Calculated results with some random noise added

compound  symmetry  case  theory  remark  result
zinc-blende GaP  F-43m  N at a P site next to Si at a Ga site  approximate HSE06  -  charge-conserving binding energy for N_P(0) + Si_Ga(+1) + e⁻ → N_P–Si_Ga(0) 1.03 eV
monoclinic HfO2  P21/c  S on O's site next to interstitial O  approximate HSE06  -  complex binding energy, S_O(0) + O_i(-2) → S_O–O_i(-2) 0.44 eV
Si-I  -  nearest-neighbor pair of interstitial nickel and aluminum substituting for silicon  approximate HSE06  -  binding energy at E_F = the conduction band's bottom 0.28 eV
wurtzite GaN  P63mc  Fe at a site normally held by Ga directly beside Cd at a site normally held by Ga  approximate HSE06  -  thermodynamic 0/-1 level above the valence band 0.94 eV
zinc-blende ZnS  -  interstitial Sb atom in the -1 charge state  approximate r2SCAN  In r2SCAN a form with the displaced host atom further from the guest, or the host further rearranged, lies up to 0.2 eV below the lowest compact form  rate-limiting migration barrier (in all three dimensions) 0.86 eV
β-Ga2O3  -  Zr_Ga-V_Ga complex  approximate HSE06  Zr_Ga–v_Ga(+2) can rearrange into a lower defect; the host may rearrange around Zr_Ga–v_Ga(+2); Zr_Ga–v_Ga can rearrange into a lower defect; v_Ga(+1) can rearrange into a lower defect; the host may rearrange around v_Ga(+1); v_Ga can rearrange into a lower defect  binding energy (positive if they attract) (Zr_Ga(+1) + v_Ga(+1) → Zr_Ga–v_Ga(+2)) -0.17 eV
4H-SiC  -  Cl on the C sublattice with the O interstitial as its nearest neighbour  approximate HSE06  -  binding energy for Cl_C(+3) + O_i(0) → Cl_C–O_i(+3) 0.47 eV
sinoite (Si2N2O)  -  V_O-H_i complex  approximate HSE06  v_O–H_i(+3) is lower with its parts further apart; the atom fills the vacancy  transition level above valence band (+3/+1) -0.1 eV
diamond (C)  -  nearest-neighbour pair of C at an interstitial site and Mg substituting for C  approximate HSE06  Mg_C–C_i(+1) has rearranged away from the named sites  binding energy evaluated at mid-gap 4.83 eV
zinc-blende GaAs  F-43m  Zn-on-Ga substitution paired with Ga on the As sublattice at nearest-neighbour distance  approximate HSE06  -  equilibrium binding energy at mid-gap 0.41 eV
monoclinic ZrO2  P21/c  Sc-on-Zr substitution and a single F atom replacing O on neighbouring sites  approximate HSE06  -  binding energy (positive if they attract) (F_O(+1) + Sc_Zr(0) → F_O–Sc_Zr(+1)) 0.44 eV
BN  F-43m  nearest-neighbour pair of the O_N substitutional defect and S at a site normally held by N  approximate HSE06  -  neutral complex dissociation energy 1.89 eV